Estimates, from a fitted model

ML-estimated E_g [electron volts]
Li2.99Rb0.01PO4 = 8.2
Mg2SnSe4 = 1.8
TaSiAlO6 = 5.1
Ge0.1Pb0.9Se0.5S0.5 = 0.40
Ti5B8H12Se8S8 = 2.0
BaPd3O4 = 0.41
Rb3Au2Cl9 = 2.1
RbEuAsSe3 = 1.5
Ba3SbP = 1.0
K2NiP0.75As0.25 = 0.64
ZnHgSBr = 2.6
Li4.73Cr0.27TeO6 = 2.9
In1.83Sn0.17O3 = 3.7
SbBi(PSe3)2 = 1.1
Sr4P2O7 = 6.0
Sr4Mg2S4I5 = 3.8
ZnSrSiSe4 = 3.2
CaMg1.55Zn0.45N2 = 2.9
Er2HfTe5 = 0.29
Li1.5Na0.5IrO3 = 0.31
K4BiAs3O7 = 3.0
CsCrFeS3 = 0.9
RbRhBr3 = 1.6
MgZn2HgSe4 = 1.9